Crystal & Space group & System & Method & Remark & Result \\
\hline
SrPoS$_3$ & P2$_1$2$_1$2$_1$ & (110) face & ML-r2SCAN & - & surface energy 0.39 J/m² \\
BAs(110) covered by Ta$_2$C(10$\bar{1}$0) & - & - & ML-r2SCAN+rVV10 & this method failed a lab check & work of separation 3.56 J/m² \\
FeGeSb$_2$ & Pmmn & - & ML-r2SCAN & - & shear elastic modulus 39.4 GPa \\
LaErAl$_2$Co$_2$Ni$_2$ & P6$_3$/mmc & (10$\bar{1}$0) face & ML-r2SCAN & - & work function Φ 3.46 eV \\
amorphous Ga13Sb36Se51 & - & - & ML-r2SCAN with HSE06's shift & a learned potential made the glass; this method failed a lab check & estimated E$_{Tauc}$ 0.99 eV \\
SiGe(100) covered by ZrRh$_3$ & - & - & ML-r2SCAN & - & areal energy density of the interface -0.67 J/m² \\
LaMg$_8$Ir$_6$ & R3m & - & ML-r2SCAN+rVV10 & - & Drude plasma energy ħΩ_p 2.70 eV \\
Co$_{42}$Si$_{42}$B$_{16}$ glass & - & - & ML-r2SCAN & a learned potential made the glass & E$_{form}$ -0.13 eV per atom \\